Machine-learning estimates for known or invented materials (not first-principles results).

With ML-r2SCAN, we obtain for the (111) surface plane of orthorhombic CaSi2 (calcium disilicide) (space group Cmcm) a work function of 3.7 eV.